Calculated results with some random noise added

Crystal, Symmetry, Case, Theory, Remark, Result
θ-Al2O3, -, Ga at a site normally held by Al and the Ga-on-Al substitution on neighbouring sites, approximate HSE06, some electrons of Ga_Al–Ga_Al(-2) may be the host's own; the host may rearrange around Ga_Al–Ga_Al(-2), E_C − ε(0/-2) -0.43 eV
zinc-blende GaAs, F-43m, substitutional Si on the As sublattice paired with a V_Ga vacancy, approximate HSE06, Si_As–v_Ga(0) can rearrange into a lower defect; Si_As–v_Ga can rearrange into a lower defect, energy of the 0/-2 transition below the conduction band bottom 0.35 eV
4H-SiC, -, nearest-neighbor pair of Ge at a Si site and substitutional Be on the Si sublattice, approximate HSE06, -, CBM-referenced depth of ε(-1/-2) 2.15 eV
"In0.5Ga0.5As, with In and Ga in alternate (001) planes (the real alloy is mostly random)", -, complex of the V_In defect and the S-on-As substitution at nearest-neighbour separation, approximate HSE06, -, distance of the 0/-1 level below the conduction band -0.15 eV
baddeleyite-type HfO2, -, substitutional Ta on the Hf sublattice beside In at a Hf site, approximate HSE06, -, charge transition level (-1/-2) below the conduction band minimum 0.21 eV
α-quartz SiO2, -, C on Si's site next to S on O's site, approximate HSE06, C_Si–S_O(-2) can rearrange into a lower defect; some electrons of C_Si–S_O(-2) may be the host's own; C_Si–S_O can rearrange into a lower defect; the host may rearrange around C_Si–S_O(-2), distance of the -1/-2 level below the conduction band -0.17 eV
wurtzite AlN, -, nearest-neighbor pair of S in place of one N atom and a S_N substitution, approximate HSE06, at or just beyond a band edge in HSE06, -1/-2 level below the conduction band minimum -0.35 eV
m-ZrO2, -, nearest-neighbour pair of the N-on-O substitution and one Mg atom in place of a host Zr atom, approximate HSE06, Mg_Zr–N_O(+5) has rearranged away from the named sites; Mg_Zr–N_O(+5) may not be converged, ε(+5/+3) measured down from the conduction band edge 4.37 eV
diamond, -, Mg on C's site next to Sn on C's site, approximate HSE06, -, +2/+1 thermodynamic level below the CBM 5.42 eV
bulk hexagonal BN, -, one O atom in place of a host N atom and the O-on-N substitution side by side, approximate HSE06, the host may rearrange around O_N–O_N(-2), charge transition level (-1/-2) below the conduction band minimum -0.24 eV
β-Ga2O3, -, Be_Ga-Be_Ga pair, approximate HSE06, -, charge transition level (-1/-2) below the conduction band minimum 1.87 eV